| compound | symmetry | method | remark | result |
|---|---|---|---|---|
| Sr2Bi4Ge5O18 | Pm | ML-DFT-r2SCAN | - | electron band mass 0.88 m0 |
| Cs3InAs2 | Pbca | ML-r2SCAN+rVV10 | without LO-TO splitting | highest optical phonon frequency at Γ 213 cm^-1 |